Estimated by a model fitted to DFT

With ML-r2SCAN+rVV10, we obtain for ScPd<sub>3</sub>(100) with a MgB<sub>2</sub>(10-11) overlayer a work of separation of 3.3 J/m². Calculations on Au(111) on ZrO2-ended BaZrO3(001) (cubic perovskite structure) with ML-r2SCAN+rVV10 (remark: this method failed a lab check: a work of adhesion's change between two substrates) yield a work of separation of 0.9 J/m². With ML-r2SCAN+rVV10, we obtain for Hf<sub>3</sub>AlN(001) with an AuSn(10-11) overlayer a work of separation of 2.7 J/m². Calculations on TaRu(110) with a Ta<sub>3</sub>B<sub>2</sub>(100) overlayer with ML-r2SCAN+rVV10 yield a work of separation of 5.3 J/m². Calculations on BaAl<sub>2</sub>O<sub>4</sub>(0001) with a Sb(0001) overlayer with ML-r2SCAN+rVV10 (remark: this method failed a lab check: work of separation) yield a work of separation of 0.5 J/m². Calculations on Ti<sub>5</sub>Si<sub>3</sub>(10-10) with a Ni<sub>3</sub>S<sub>2</sub>(21-31) overlayer with ML-r2SCAN+rVV10 yield a work of separation of 3.5 J/m². With ML-r2SCAN+rVV10, we obtain for F-43m LiZnP(110) on R-3m SrZrN2(10-14) a work of separation of 0.9 J/m². With ML-r2SCAN+rVV10, we obtain for InF<sub>3</sub>(01-12) with a Nb<sub>4</sub>AlC<sub>3</sub>(0001) overlayer (remark: this method failed a lab check: work of separation) a work of separation of 2.2 J/m².